Machine-learning estimates, not calculations

1. w-aluminum nitride, pair made of Cl at the N position and C at the Al position: ML-predicted HSE06 pair binding energy (neutral pair from neutral constituents, positive = bound) 4.9 eV
2. Si2N2O (space group Cmc21), Te on O's site next to interstitial H: ML-estimated HSE06 (remark: shallow levels aren't counted) (+2/+1) CTL below the CBM 6.42 eV
3. β-gallium(III) oxide (space group C2/m, no. 12), pair made of the Ga vacancy and Li at the Ga position: ML-HSE06 pair binding energy (Li_Ga (q = -1) + V_Ga (q = +1) → (Li_Ga–V_Ga) (q = 0), positive = bound) 1.21 eV
4. monoclinic HZO (space group Pc, no. 7), pair made of La at the Zr position and B at the Zr position, modeled as an ordered alloy: estimated HSE06 (remark: shallow levels aren't counted) (-2/-4) CTL below the CBM 0.04 eV
5. cubic calcium fluoride (space group Fm-3m, no. 225), pair made of Zr at the Ca position and Be at the Ca position: ML-HSE06 pair binding energy (Be_Ca (q = +1) + Zr_Ca (q = +2) → (Be_Ca–Zr_Ca) (q = +3), positive = bound) -0.1 eV
6. MgO (space group Fm-3m), Ge on Mg's site next to Te on O's site: surrogate HSE06 pair binding energy (neutral pair from neutral constituents, positive = bound) 0.92 eV
7. ZrO2 (space group P21/c), Mo migration by the vacancy mechanism, monoclinic, on Zr's site, paired with a vacancy of Zr, charge -2: ML-r²SCAN migration barrier 3.1 eV
8. 4H-silicon carbide, pair made of Ba at the Si position and As at the C position: ML-estimated HSE06 (remark: shallow levels aren't counted) (0/-1) CTL above the VBM 1.59 eV
9. zinc-blende SiGe (space group F-43m), vacancy of Si next to interstitial Be, an ordered alloy: estimated HSE06 pair binding energy (V_Si (q = 0) + Be_i (q = 0) → (V_Si–Be_i) (q = 0), positive = bound) 2.12 eV
10. tungstenite (tungsten disulphide) (space group P6_3/mmc, no. 194), pair made of a Fe interstitial defect and P at the S position: surrogate HSE06 pair binding energy (P_S (q = -1) + Fe_i (q = +1) → (P_S–Fe_i) (q = 0), positive = bound) 0.77 eV
11. alpha-quartz GeO2 (space group P3121), C on O's site next to F on O's site: estimated HSE06 pair binding energy (C_O (q = 0) + F_O (q = -1) → (C_O–F_O) (q = -1), positive = bound) 2.83 eV
12. rutile stannic oxide, pair made of a F interstitial defect and Br at the O position: estimated HSE06 (remark: shallow levels aren't counted) (+1/0) CTL above the VBM 0.8 eV
13. monoclinic hafnia, Ti interstitial migration, neutral: surrogate HSE06 migration barrier 2.68 eV
14. monoclinic IGZO (space group P2/m, no. 10), pair made of Mn at the Ga position and antisite Ga on the Zn sublattice, modeled as an ordered alloy: surrogate HSE06 pair binding energy (Ga_Zn (q = +1) + Mn_Ga (q = 0) → (Ga_Zn–Mn_Ga) (q = +1), positive = bound) 0.12 eV
15. cubic Sc2O3 (space group Ia-3), C on O's site next to Cl on O's site: surrogate HSE06 (remark: shallow levels aren't counted) (+3/+2) CTL above the VBM 2.74 eV
16. bixbyite In2O3 (space group Ia-3), C on O's site next to S on O's site: surrogate HSE06 (remark: shallow levels aren't counted) (+4/+2) CTL below the CBM 0.61 eV
17. zinc-blende gallium(III) phosphide, pair made of Sr at the Ga position and antisite P on the Ga sublattice: estimated HSE06 pair binding energy (Fermi energy at mid-gap, positive = bound) 1.15 eV
18. rhombohedral LAO (space group R-3c, no. 167), pair made of Ta at the La position and Sr at the Al position: ML-predicted HSE06 pair binding energy (Sr_Al (q = -1) + Ta_La (q = 0) → (Sr_Al–Ta_La) (q = -1), positive = bound) 0.46 eV
19. zinc-blende ZnS, pair made of Li at the Zn position and Ba at the Zn position: estimated HSE06 pair binding energy (Ba_Zn (q = 0) + Li_Zn (q = -1) + h⁺ → (Ba_Zn–Li_Zn) (q = 0), positive = bound) 0.33 eV
20. corundum aluminum oxide, vacancy-mediated Se diffusion on the O sublattice, +2 charge state: ML-predicted r²SCAN migration barrier 3.27 eV
21. zinc-blende gallium(III) arsenide, Pd interstitial migration, +1 charge state: ML-estimated r²SCAN migration barrier 0.25 eV
22. α-quartz silicon dioxide (space group P3_221, no. 154), pair made of a Fe interstitial defect and Sc at the Si position: estimated HSE06 pair binding energy (Fermi energy at mid-gap, positive = bound) 1.52 eV
23. cubic aluminum arsenide, pair made of Si at the Al position and Mg at the Al position: estimated HSE06 pair binding energy (Fermi energy at the valence band edge, positive = bound) 0.4 eV
24. beta-Si3N4 (space group P63/m), interstitial C next to interstitial Li: ML-estimated HSE06 (remark: shallow levels aren't counted) (0/-1) CTL above the VBM 2.92 eV
25. zinc-blende InP (space group F-43m), Ge on In's site next to Re on In's site: surrogate HSE06 (remark: shallow levels aren't counted) (+2/+1) CTL above the VBM 0.77 eV
26. ordered zinc-blende As2GaIn, Li interstitial migration, +1 charge state: ML-estimated HSE06 migration barrier 0.47 eV
27. h-boron nitride, pair made of a H interstitial defect and Ca at the B position: ML-predicted HSE06 pair binding energy (Ca_B (q = -1) + H_i (q = +1) → (Ca_B–H_i) (q = 0), positive = bound) 3.63 eV
28. hexagonal lanthana, pair made of a Mn interstitial defect and C at the La position: surrogate HSE06 pair binding energy (C_La (q = +1) + Mn_i (q = +4) → (C_La–Mn_i) (q = +5), positive = bound) 1.32 eV
29. diamond cubic Si (space group Fd-3m), Mg on Si's site next to Pt on Si's site: ML-HSE06 pair binding energy (Fermi energy at the conduction band edge, positive = bound) 0.84 eV
30. 2H-WSe2 (space group P63/mmc), Nb on W's site next to Ti on W's site: ML-estimated HSE06 (remark: shallow levels aren't counted) (0/-1) CTL above the VBM 0.13 eV
31. cubic carbon (space group Fd-3m, no. 227), pair made of a Sr substitutional and a S substitutional: ML-HSE06 (remark: shallow levels aren't counted) (+2/+1) CTL above the VBM 0.67 eV
32. zinc-blende gallium antimonide, vacancy-mediated C diffusion on the Ga sublattice, -2 charge state: estimated HSE06 migration barrier 2.35 eV